Estimates for ideal, clean interfaces

formula, theory, work of separation per unit area [J/m²]
monoclinic YTaO4(010)/cubic SrO(100), surrogate r2SCAN+rVV10, 0.5